Estimates, from a fitted model

# ML-estimated energy gap [eV]; ML-estimated heat conductivity [W/(m K)]; ML-estimated θ_D [kelvin]; ML-estimated static dielectric constant
Mg3Be2PCl7 | 4.73 1.8 305 6.4
Cu2.82Zn0.18O4V | 1.50 2.0 338 10
Cs2SbS2Br3 | 2.42 0.51 122 7.8
SnSe0.8S0.2 | 0.90 1.1 194 34
AsS4SbSn (P2_1/c) | 1.63 0.9 211 57
TlAsP2S7 | 2.34 1.0 188 13
La4FeAs2S10 (Pbcm) | 1.32 1.2 273 18
Cu0.94Cd0.06BiSeO | 0.80 0.9 238 100
BSnFeO4 | 2.28 2.9 416 12
Tl9FeSe6 | 0.78 0.39 112 30
Cu2MoS4 | 1.72 5.0 249 6.9
Ta2S7 | 0.81 4.1 235 10
Te0.97PbSe0.03 | 0.29 1.9 169 390
Li3C | 1.75 18 535 10
Ba3Ag2(SnSe4)2 | 1.62 0.50 188 16
Sb1.6As0.4S3 | 1.68 1.0 214 80
LuH(WO4)2 | 4.25 2.7 318 12
Li5HoB8O16 | 6.42 2.6 553 7.0
Te0.16Se0.84 | 1.52 1.2 159 15
CsCeSiS4 | 2.96 1.0 218 10
CaB2S4 | 3.64 3.5 372 10
Er3AgB6S14 | 2.44 1.6 311 12
HfSe0.08Te1.92 | 0.28 2.1 170 32
NaYSe2 (R-3m) | 3.23 3.2 267 12